Estimates, from a fitted model

compound | ML-estimated shear modulus [GPa]
In0.417Ga1.668S3 is 22.2
Ce0.86Tb0.14 is 13.1
Ni3Ge4 is 60
HfNbMo (Im-3m, No. 229) is 52